A fitted model's guesses.

With ML-HSE06 + spin-orbit coupling, we obtain for the In0.6875Al0.0625Ga0.25As/In0.25Al0.75As0.375P0.625 interface (substrate: InP(001)) (remark: this method failed a lab check) a conduction band step from In0.6875Al0.0625Ga0.25As to In0.25Al0.75As0.375P0.625 of 0.6 eV.